Rough figures, taken from calculations and perturbed at random.

For the Ec − EF at the interface for a Ta(110)/Ta3N5(011) (pseudobrookite structure) stack, the approximate r²SCAN+rVV10 with HSE06 band edges value is 0.2 eV.
If you need the Ec − EF at the interface for the Ge(001)/La3Sn7 interface (remark: this method failed its lab check), approximate r²SCAN with HSE06 band edges gives 0.3 eV.
With exchange and correlation described by approximate r²SCAN with HSE06 band edges, the Ec − EF at the interface for the Si(110)/BaSi interface (remark: this method failed its lab check) is about 0.32 eV.
Note that the approximate r²SCAN+rVV10 with HSE06 band edges Ec − EF at the interface for the hexagonal WC(10-11)/rhombohedral La2GeI2(0001) interface (remark: this method failed a lab check: a barrier's change between two metals on one substrate) is about 0.22 eV.
Approximate r²SCAN with HSE06 band edges | the diamond(001)/TiH2 interface (remark: this method failed its lab check) | Ec − EF at the interface | 3.8 eV
At the approximate r²SCAN+rVV10 with HSE06 band edges level, the Ec − EF at the interface for an Ir(111)/Li2O(111) (antifluorite structure) stack is 5.1 eV.
With the approximate r²SCAN+rVV10 with HSE06 band edges functional, the Ec − EF at the interface for a NiAl(110)/La2SiO5(100) (X1 oxyorthosilicate structure) stack works out to about 3.09 eV.
The entry for a Pt(001)/LaInO3(100) (orthorhombic perovskite structure) stack records the approximate r²SCAN+rVV10 with HSE06 band edges Ec − EF at the interface as about 2.10 eV.
The Ec − EF at the interface that approximate r²SCAN+rVV10 with HSE06 band edges assigns to the cubic SrPd2(111)/SiO2(101) [P41212] interface (remark: this method failed a lab check: a barrier's change between two metals on one substrate) is 3.3 eV.
Question: For amorphous B1O0.33N0.78 on 4H-SiC (remark: a learned potential made the glass; this method failed a lab check: barrier for electrons), what is the ΔEc (barrier for electrons) in approximate r²SCAN with hybrid band edges? Answer: 2.38 eV.
System: the GaSb(110)/Er3Si5 interface (remark: this method failed a lab check: a barrier's change between two contacts on one III–V crystal; this method failed a lab check: a barrier's change between two nitrides or other such compounds on Si or Ge; 4f levels left out); functional: approximate r²SCAN with HSE06 band edges; Ec − EF at the interface: about 0.59 eV.
The approximate r²SCAN with HSE06 band edges Ec − EF at the interface for the ZnO(000-1)/VNi2 interface (remark: this method failed its lab check) is 0.14 eV.
The approximate r²SCAN+rVV10 with HSE06 band edges prediction for the Ec − EF at the interface of the cubic NiAl(110)/trigonal CaMg2Sb2(0001) interface (remark: this method failed a lab check: a barrier's change between two metals on one substrate) is about 1.05 eV.
